Task: estimate the ML-hybrid DFT (HSE06) result for LiF2AuAs2 [I-42d].
Answer: E_form -1.35 eV per atom

Task: estimate the ML-r2SCAN with HSE06 band edges result for H-terminated diamond(001) contacted by HfAl3 (remark: this method failed a lab check).
Answer: n-type Schottky barrier height 4.87 eV

Q: What does ML-r2SCAN with HSE06's shift give for amorphous In13P87 (remark: a learned potential made the glass; this method failed a lab check)?
A: The estimated E_g (Tauc) is 1.53 eV.

Task: estimate the ML-r2SCAN+U result for V5Mg11O16 [P4/mmm] (at a temperature of 300 K).
Answer: isotopically pure κ_ph 29.1 W/(m K)

Q: What does ML-DFT (r2SCAN) give for TaNdBa2O6 [R-3m] (at a temperature of 300 K)?
A: The isotopically pure κ_ph is 1.23 W/(m K).

Task: estimate the ML-r2SCAN+rVV10 result for Ag3K2CsP2 [R-3m].
Answer: estimated band gap 1.39 eV

Task: estimate the ML-r2SCAN+rVV10 with HSE06 band edges result for Pn-3m SiC2N4(111) on Fm-3m SrS(100).
Answer: barrier height for holes going from SiC2N4 to SrS -1.03 eV

Task: estimate the ML-DFT (r2SCAN) result for W3Mg2O8 [P63mc].
Answer: r2SCAN electronic dielectric constant 5.34

Task: estimate the ML-r2SCAN+rVV10 with HSE06 band edges result for a Ta(110) contact to monolayer SnS (remark: this method failed a lab check).
Answer: n-type Schottky barrier height 1.01 eV

Task: estimate the ML-r2SCAN+rVV10 result for Cd2Zn2Rb2C5N10 [Cm].
Answer: electron effective mass 0.77 m_0

Task: estimate the ML-DFT (r2SCAN) result for BaIn13Fe49Pt4 [I4/mmm].
Answer: ω_p 3.63 eV

Task: estimate the ML-hybrid DFT (HSE06) result for interstitial Cu in LaSeO3F [P21/m] (remark: further charges may be stable).
Answer: (1+/0) donor level above the valence band 3.63 eV

Q: What does ML-r2SCAN+rVV10 with HSE06 band edges give for a HfTe3(001) [P21/m]/Si3N4(10-10) [P31c] Schottky contact (remark: this method failed a lab check)?
A: The n-type Schottky barrier height is 4.87 eV.

Q: What does ML-hybrid DFT (HSE06) give for AgYBaS3 [Cmcm]?
A: The high-frequency dielectric constant is 5.59.

Q: What does ML-r2SCAN+U give for Mn2Bi3Sb3O14 [Cmm2]?
A: The shear modulus μ is 73 GPa.

Q: What does ML-DFT (r2SCAN) give for amorphous ZrO2 with a crystalline Ti3HfN4 metal gate (remark: a learned potential made the glass; this method failed a lab check)?
A: The effective work function (EWF) is 3.60 eV.

Q: What does ML-HSE06 + SOC give for InAs/In0.75Al0.25As0.9375Sb0.0625 on GaSb(001) (remark: this method failed a lab check)?
A: The barrier height for electrons going from InAs to In0.75Al0.25As0.9375Sb0.0625 is 0.30 eV.

Q: What does ML-DD-RSH-CAM give for Rh3Na4SO4F3 [Amm2]?
A: The estimated band gap is 3.05 eV.

Q: What does ML-DFT (r2SCAN) give for amorphous Al2O3 with a Bi3Sr metal gate (remark: a learned potential made the glass)?
A: The unrelaxed work of separation is 1.12 J m⁻².

Task: estimate the ML-DFT (r2SCAN) result for the (104) surface of AgCuGa5In5Mg12 [P4/mmm].
Answer: surface energy per unit area 0.62 J m⁻²

Task: estimate the ML-hybrid DFT (HSE06) result for the (110) surface of Al2Lu2GeSe4O4 [Cm] (from the bulk band edges).
Answer: ionization energy 6.47 eV

Task: estimate the ML-r2SCANh result for Ca7(CN2)3F8 [P21/m] (remark: without LO-TO splitting).
Answer: highest Γ-point phonon frequency 2173 cm⁻¹

Q: What does ML-DFT (r2SCAN) give for the (111) surface of Ga12Mg4Ca3Ba [P1]?
A: The surface energy per unit area is 0.78 J m⁻².

Task: estimate the ML-hybrid DFT (HSE06) result for the (011) surface of BaSc2AlAsO8 [P-1] (from the bulk band edges).
Answer: ionization energy 6.95 eV

Task: estimate the ML-r2SCAN+rVV10 result for the (112) surface of Er5ScP4Pd5S2 [P4mm].
Answer: surface energy per unit area 1.37 J m⁻²

Task: estimate the ML-DFT (r2SCAN) result for Ti2CoAl3 [R-3m].
Answer: shear modulus μ 100 GPa

Task: estimate the ML-r2SCAN, quasi-harmonic to first order result for Ca5Si3 [P63/mcm].
Answer: r²SCAN orientation-averaged coefficient of linear thermal expansion at 300 K 14.7 ×10⁻⁶ K⁻¹

Task: estimate the ML-r2SCAN+rVV10 result for amorphous Si0.71Hf0.29O2 (remark: a learned potential made the glass).
Answer: density 3.98 g/cm³

Task: estimate the ML-DFT (r2SCAN) result for the Sn impurity in Ta at T = 450 K.
Answer: free energy change per solute atom on segregation from the bulk to grain boundaries -0.46 eV

Task: estimate the ML-DFT (r2SCAN) result for HgIrTi2 [P4/nmm].
Answer: bulk modulus B_0 123 GPa

Q: What does ML-r2SCAN+rVV10 give for a Ti(0001) contact to monolayer ZrNCl?
A: The unrelaxed work of separation W_sep is 1.57 J m⁻².

Task: estimate the ML-r2SCAN+rVV10 result for amorphous Al0.63Ta0.34La0.03O1.84 (remark: a learned potential made the glass).
Answer: density 5.43 g/cm³